Estimates, from a fitted model

For each compound: ML-estimated fundamental band gap [eV]; ML-estimated thermal conductivity k [W/(m K)]; ML-estimated formation energy [eV atom⁻¹]
selenium monoxide (SeO): 3.1 3.74 -0.55
KSbTe2: 0.50 0.80 -0.56
Zn2.91Pt0.09N2: 1.3 5.9 -0.11
BaGeO6Te: 4.5 5.3 -2.06
chromium selenide bromide (CrSeBr): 1.3 3.70 -0.86
Rb3Na2Li2B7O14: 5.9 1.46 -2.55
Ni0.06Mg0.94H2 (P42/mnm, no. 136): 3.5 8.3 -0.22
Sc1.99Ni0.01S3: 2.2 3.48 -2.19
KGaGe3S2O14: 5.2 2.38 -1.84
Cd2Fe3I6C14N18: 3.5 1.81 0.23
Ga5P3Se2.69S0.31: 2.1 3.93 -0.69
PrBAs2: 0.72 5.9 -0.77
Al2Ag2Sb2S3Cl8: 2.7 0.441 -1.06
Os0.7Ru0.3Sb2: 0.20 6.6 -0.12
EuCdSiSe4: 2.4 1.08 -1.17
F10Pb2Sr3: 6.4 1.54 -3.44